Al2Cu9Sr (I4_1/amd, No. 141) by ML-DFT (r2SCAN) => N(E_F) 0.409 per eV per atom